Surrogate-model predictions

When Pm-3m Ni3Si(100) on P42/mnm CoF2(100) is calculated with surrogate r²SCAN+rVV10 (remark: this method failed a lab check: work of separation), the work per unit area to separate the interface into two free surfaces is 1.21 J/m2.
We ran surrogate r²SCAN+rVV10 on a Pt3Ge(101)/tungsten mononitride (10-10) stack and found that its work per unit area to separate the interface into two free surfaces is 1.48 J/m2.
When P63/mmc NiSb(10-10) on Fm-3m CoSi2(110) is calculated with surrogate r²SCAN+rVV10, the work per unit area to separate the interface into two free surfaces is 1.79 J/m2.
We ran surrogate r²SCAN+rVV10 on a copper monotelluride (001)/copper aluminum diselenide (101) stack (remark: this method failed a lab check: work of separation) and found that its work per unit area to separate the interface into two free surfaces is 0.21 J/m2.
We ran surrogate r²SCAN+rVV10 on a titanium silicon carbide (0001)/chromium aluminum carbide (0001) stack and found that its work per unit area to separate the interface into two free surfaces is 4.79 J/m2.
When a magnesium diboride (0001)/ScRh3(111) stack is calculated with surrogate r²SCAN+rVV10, the work per unit area to separate the interface into two free surfaces is 5.04 J/m2.
When a vanadium phosphide (10-10)/NbAu2(10-10) stack is calculated with surrogate r²SCAN+rVV10, the work per unit area to separate the interface into two free surfaces is 4.04 J/m2.
We ran surrogate r²SCAN+rVV10 on P4/mmm TaRu(111) on Fm-3m YH2(110) and found that its work per unit area to separate the interface into two free surfaces is 2.7 J/m2.